Machine-learning estimates, not calculations

At the ML-predicted r2SCAN+rVV10 level, hexagonal LiPd(10-11)/trigonal Ta2C(10-10) shows a work of separation of 3.59 J/m².
According to ML-predicted r2SCAN+rVV10, tetragonal Sn(100)/tetragonal CoGa3(111) has a work of separation of 1.42 J/m².